# Neural-network predictions for real and hypothetical materials

Calculations on MnInSi [P4/nmm] with ML-DFT (r2SCAN) yield a shear modulus of 42.5 GPa.
With ML-DFT (r2SCAN), we obtain for La5ScZn6 [Immm, #71] a shear modulus of 25.1 GPa.
Calculations on Nb2VIr9 [P4/mmm] with ML-DFT (r2SCAN) yield a shear modulus of 216 GPa.
With ML-r2SCAN+U, we obtain for Na3Fe6P11O38 [P21] a shear modulus of 42.5 GPa.
Calculations on Na3Cu18Se8O4 [P21] with ML-DFT (r2SCAN) yield a shear modulus of 18.2 GPa.
Calculations on Ta3N2 [R-3m, #166] with ML-DFT (r2SCAN) yield a shear modulus of 163 GPa.
Calculations on TiAu5Zn4 [P-31m, #162] with ML-DFT (r2SCAN) yield a shear modulus of 25.8 GPa.
With ML-DFT (r2SCAN), we obtain for MnRh3Pt [P21/m] a shear modulus of 107 GPa.
With ML-DFT (r2SCAN), we obtain for dysprosium orthogallate [P63/mmc, #194] a shear modulus of 82 GPa.
With ML-DFT (r2SCAN), we obtain for Mg9Zn3Ga4N12 [I-4m2] a shear modulus of 83 GPa.
Calculations on Ge8Mo3Rh4Au12 [P6/mmm, #191] with ML-DFT (r2SCAN) yield a shear modulus of 37.5 GPa.
With ML-DFT (r2SCAN), we obtain for La7Ga3 [P63mc, #186] a shear modulus of 15.7 GPa.